Estimates from a network trained on simulations for known or invented materials (not first-principles results)

TlAlTe2 [I-42d], Tl and Te on each other's sites, charge: 0; ML-r2SCAN+rVV10; energy required to interchange two atoms on nearby lattice sites: 2.6 eV